Estimates, from a fitted model

compound | ML-estimated work function Φ [electronvolts]
PtFeO<sub>2</sub>: 4.79
Ca<sub>3</sub>SrO: 2.88
NbC<sub>0.8835</sub>Ti<sub>0.0465</sub>: 3.89
Zn1.2Sn0.8N2: 4.51
CaCe1.5Lu4.5: 2.92
F: 6.54
ordered Al<sub>0.5</sub>In<sub>0.5</sub>As: 4.64
TlBi<sub>0.1</sub>Sb<sub>0.9</sub>Te<sub>2</sub> (No. 166): 4.73